Machine-learning estimates, not calculations

## wurtzite ZnO (P63mc), nearest-neighbor pair of an extra, interstitial Fe atom and a Li_Zn substitution
surrogate HSE06 results
remark: shallow levels aren't counted
CBM-referenced depth of ε(+1/0): 0.5 eV

## 2H-MoS2 (P63/mmc), complex of W occupying one Mo site and one Cu atom in place of a host Mo atom at nearest-neighbour separation
ML-estimated HSE06 results
remark: shallow levels aren't counted
E_C − ε(-1/-2): 0.7 eV

## quartz (SiO2) (P3221), substitutional P on the O sublattice beside F on the O site
estimated HSE06 results
remark: shallow levels aren't counted
depth of the +1/0 level below the CBM: 5.67 eV

## InGaZnO4 (P2/m), complex of Ba at an In site and a P_Ga substitution, an ordered alloy
estimated HSE06 results
remark: shallow levels aren't counted
+2/+1 transition level relative to the CBM (downward): 2.68 eV